ML estimates for possibly hypothetical materials (not simulated directly)

When Si0.23Sb0.12Te0.16Se0.3S0.19 glass is calculated with ML-HSE06 (remark: a learned potential made the glass), the predicted electronic band gap ignoring tail states is 2.33 eV.

We ran ML-r2SCAN on GaLaMgOxNy glass (Ga:La:Mg = 87:8:5, O:N = 77:23) (remark: a learned potential made the glass) and found that its predicted energy gap including band tails is 2.57 eV.

When Ga0.18As0.07Se0.46S0.29 glass is calculated with ML-r2SCAN+D3 (remark: a learned potential made the glass), the predicted electronic band gap ignoring tail states is 1.40 eV.

We ran ML-r2SCAN on Al0.37Y0.33Si0.3O1.65 glass (remark: a learned potential made the glass) and found that its predicted energy gap including band tails is 4.50 eV.

When SiAlScOxNy glass (Si:Al:Sc = 77:12:11, O:N = 70:30) is calculated with ML-r2SCAN (remark: a learned potential made the glass), the predicted energy gap including band tails is 3.23 eV.

We ran ML-r2SCAN+D3 on Ge0.26Sb0.24S0.5 glass (remark: a learned potential made the glass) and found that its predicted electronic band gap ignoring tail states is 1.56 eV.

We ran ML-r2SCAN on Si0.55Sr0.28Al0.09Ti0.08O1.675 glass (remark: a learned potential made the glass) and found that its predicted energy gap including band tails is 3.48 eV.

We ran ML-r2SCAN on SiYLaOxNy glass (Si:Y:La = 50:45:5, O:N = 95:5) (remark: a learned potential made the glass) and found that its predicted energy gap including band tails is 4.14 eV.

We ran ML-HSE06 on SiAlTiOxNy glass (Si:Al:Ti = 55:39:6, O:N = 65:35) (remark: a learned potential made the glass) and found that its predicted energy gap including band tails is 3.38 eV.

We ran ML-HSE06 on amorphous Si71Al29 oxynitride with 33% N (remark: a learned potential made the glass) and found that its predicted energy gap including band tails is 4.69 eV.

When Si0.7Ti0.3O2 glass is calculated with ML-r2SCAN (remark: a learned potential made the glass), the predicted energy gap including band tails is 3.52 eV.

When Si0.45Y0.41Ti0.07Ta0.07O1.83 glass is calculated with ML-HSE06 (remark: a learned potential made the glass), the predicted energy gap including band tails is 4.83 eV.

When SiLaScOxNy glass (Si:La:Sc = 54:27:19, O:N = 73:27) is calculated with ML-HSE06 (remark: a learned potential made the glass), the predicted energy gap including band tails is 4.37 eV.

When amorphous Sb38Si6Se56 is calculated with ML-HSE06 (remark: a learned potential made the glass), the predicted electronic band gap ignoring tail states is 1.92 eV.

When amorphous Ge26Si9Se65 is calculated with ML-HSE06 (remark: a learned potential made the glass), the predicted electronic band gap ignoring tail states is 2.28 eV.

When amorphous As85Mg15 oxynitride with 13% N is calculated with ML-HSE06 (remark: a learned potential made the glass), the predicted energy gap including band tails is 3.72 eV.

When Si0.52La0.3Al0.18O1.76 glass is calculated with ML-HSE06 (remark: a learned potential made the glass), the predicted energy gap including band tails is 5.72 eV.

We ran ML-HSE06 on Ge0.17As0.42Se0.41 glass (remark: a learned potential made the glass) and found that its predicted electronic band gap ignoring tail states is 1.94 eV.

When amorphous As41S32Te27 is calculated with ML-r2SCAN+D3 (remark: a learned potential made the glass), the predicted electronic band gap ignoring tail states is 1.40 eV.

When SiTaLaOxNy glass (Si:Ta:La = 72:21:7, O:N = 65:35) is calculated with ML-HSE06 (remark: a learned potential made the glass), the predicted energy gap including band tails is 3.49 eV.

When Ge0.22Si0.17Te0.25Se0.36 glass is calculated with ML-r2SCAN+D3 (remark: a learned potential made the glass), the predicted electronic band gap ignoring tail states is 1.45 eV.

When Ge0.24Si0.05Se0.71 glass is calculated with ML-r2SCAN+D3 (remark: a learned potential made the glass), the predicted electronic band gap ignoring tail states is 1.79 eV.

We ran ML-HSE06 on Ge0.59Sr0.41O1.59 glass (remark: a learned potential made the glass) and found that its predicted energy gap including band tails is 4.62 eV.

When GeLaOxNy glass (Ge:La = 70:30, O:N = 71:29) is calculated with ML-r2SCAN (remark: a learned potential made the glass), the predicted energy gap including band tails is 2.94 eV.

We ran ML-r2SCAN+D3 on amorphous As37Te35Se28 (remark: a learned potential made the glass) and found that its predicted electronic band gap ignoring tail states is 1.22 eV.

When Ga0.05Ge0.15Se0.63S0.17 glass is calculated with ML-r2SCAN+D3 (remark: a learned potential made the glass), the predicted electronic band gap ignoring tail states is 1.70 eV.

When YGaOxNy glass (Y:Ga = 61:39, O:N = 77:23) is calculated with ML-r2SCAN (remark: a learned potential made the glass), the predicted energy gap including band tails is 2.92 eV.

We ran ML-r2SCAN on Si0.41Al0.37Sr0.22O1.595 glass (remark: a learned potential made the glass) and found that its predicted energy gap including band tails is 4.34 eV.

We ran ML-r2SCAN on SiAlYOxNy glass (Si:Al:Y = 64:31:5, O:N = 65:35) (remark: a learned potential made the glass) and found that its predicted energy gap including band tails is 3.56 eV.

When SiSrOxNy glass (Si:Sr = 76:24, O:N = 60:40) is calculated with ML-r2SCAN (remark: a learned potential made the glass), the predicted energy gap including band tails is 3.32 eV.

We ran ML-HSE06 on amorphous Si39Sr29Mg25Y7 oxynitride with 23% N (remark: a learned potential made the glass) and found that its predicted energy gap including band tails is 3.86 eV.

When ScYSiOxNy glass (Sc:Y:Si = 40:38:22, O:N = 69:31) is calculated with ML-HSE06 (remark: a learned potential made the glass), the predicted energy gap including band tails is 3.92 eV.